Q: What does ML-r2SCAN+rVV10 give for amorphous La54Ga46 oxynitride with 27% N (remark: a learned potential made the glass)?
A: The mass density is 5.90 g/cm^3.

Task: estimate the ML-r2SCAN+rVV10 result for a-Sn$_{14.7}$Ge$_{9.9}$Zr$_{5.1}$In$_{4.4}$O$_{65.9}$ (remark: a learned potential made the glass).
Answer: mass density 5.82 g/cm^3

Q: What does ML-r2SCAN+rVV10 give for amorphous Ba58Zr42 oxide (remark: a learned potential made the glass)?
A: The mass density is 5.29 g/cm^3.

Task: estimate the ML-r2SCAN+rVV10 result for a-Zn$_{16.9}$In$_{15.2}$Ga$_{11.3}$O$_{56.6}$ (remark: a learned potential made the glass).
Answer: mass density 6.00 g/cm^3

Q: What does ML-r2SCAN+rVV10 give for amorphous Ga79W13In8 oxide (remark: a learned potential made the glass)?
A: The mass density is 5.57 g/cm^3.

Task: estimate the ML-r2SCAN+rVV10 result for a-GeTeSeS (atomic ratio Ge:Te:Se:S = 30:42:21:7) (remark: a learned potential made the glass).
Answer: mass density 4.83 g/cm^3

Q: What does ML-r²SCAN give for amorphous FeYB alloy (atomic ratio Fe:Y:B = 62:5:33) (remark: a learned potential made the glass)?
A: The mass density is 6.75 g/cm^3.

Q: What does ML-r2SCAN+rVV10 give for a-Mg$_{24.2}$Zn$_{13.3}$In$_{5.2}$Ga$_{4.8}$O$_{52.5}$ (remark: a learned potential made the glass)?
A: The mass density is 4.49 g/cm^3.

Task: estimate the ML-r2SCAN+rVV10 result for a-Al$_{33.6}$Nb$_{4.6}$O$_{61.8}$ (remark: a learned potential made the glass).
Answer: mass density 3.51 g/cm^3

Task: estimate the ML-r2SCAN+rVV10 result for amorphous W39S61 (remark: a learned potential made the glass).
Answer: mass density 8.25 g/cm^3

Task: estimate the ML-r2SCAN+rVV10 result for a-ZrSiTeS (atomic ratio Zr:Si:Te:S = 14:12:41:33) (remark: a learned potential made the glass).
Answer: mass density 4.16 g/cm^3

Task: estimate the ML-r²SCAN result for a-NbBPC (atomic ratio Nb:B:P:C = 44:16:34:6) (remark: a learned potential made the glass).
Answer: mass density 6.16 g/cm^3

Task: estimate the ML-r2SCAN+rVV10 result for amorphous Si90Zr10 oxynitride with 71% N (remark: a learned potential made the glass).
Answer: mass density 3.20 g/cm^3

Task: estimate the ML-r²SCAN result for amorphous ZrCuMoB alloy (atomic ratio Zr:Cu:Mo:B = 42:30:7:21) (remark: a learned potential made the glass).
Answer: mass density 7.07 g/cm^3

Q: What does ML-r2SCAN+rVV10 give for a-GeTeSe (atomic ratio Ge:Te:Se = 21:59:20) (remark: a learned potential made the glass)?
A: The mass density is 5.14 g/cm^3.

Q: What does ML-r2SCAN+rVV10 give for amorphous Hf74Ti23Zr3 oxide (remark: a learned potential made the glass)?
A: The mass density is 8.23 g/cm^3.

Q: What does ML-r2SCAN+rVV10 give for a-Si$_{30.5}$Y$_{2}$P$_{1}$O$_{66.5}$ (remark: a learned potential made the glass)?
A: The mass density is 2.40 g/cm^3.

Task: estimate the ML-r²SCAN result for amorphous WFeYP alloy (atomic ratio W:Fe:Y:P = 43:31:13:13) (remark: a learned potential made the glass).
Answer: mass density 11.64 g/cm^3

Task: estimate the ML-r2SCAN+rVV10 result for amorphous Sc45Hf32La23 oxynitride with 30% N (remark: a learned potential made the glass).
Answer: mass density 6.48 g/cm^3

Q: What does ML-r²SCAN give for a-CoSiTe (atomic ratio Co:Si:Te = 82:9:9) (remark: a learned potential made the glass)?
A: The mass density is 8.35 g/cm^3.

Task: estimate the ML-r²SCAN result for amorphous PtNiP alloy (atomic ratio Pt:Ni:P = 38:34:28) (remark: a learned potential made the glass).
Answer: mass density 12.45 g/cm^3

Q: What does ML-r²SCAN give for amorphous WSi alloy (atomic ratio W:Si = 72:28) (remark: a learned potential made the glass)?
A: The mass density is 15.39 g/cm^3.

Q: What does ML-r2SCAN+rVV10 give for a-Hf$_{27.1}$Ti$_{4.3}$Ta$_{1.7}$O$_{66.9}$ (remark: a learned potential made the glass)?
A: The mass density is 8.79 g/cm^3.

Q: What does ML-r2SCAN+rVV10 give for a-Si$_{21}$B$_{7.4}$P$_{3.5}$Mg$_{3.2}$O$_{65}$ (remark: a learned potential made the glass)?
A: The mass density is 2.22 g/cm^3.